Machine-learning estimates.

Ni12Cu2Ga28Y7La5 (P-1, #2) by ML-r²SCAN => interband contribution to ε2 at 5 eV 9.1
Co9Zr10Y5 (Pm, #6) by ML-r²SCAN => interband contribution to ε2 at 5 eV 7.93
AlAgMn14 (P4/mmm, #123) by ML-r²SCAN => interband contribution to ε2 at 5 eV 7.79
Rh9Sc5Si7 (P-6, #174) by ML-r²SCAN => interband contribution to ε2 at 5 eV 9.1
Zr4Sn2N (I4/mmm) by ML-r²SCAN => interband contribution to ε2 at 5 eV 9.7
AlMg2La3 (P4/mmm, #123) by ML-r²SCAN => interband contribution to ε2 at 5 eV 4.37
Sc6Sb2Pd (P21/c, #14) by ML-r²SCAN => interband contribution to ε2 at 5 eV 8.5
PdTi3N (Cmcm, #63) by ML-r²SCAN => interband contribution to ε2 at 5 eV 9.2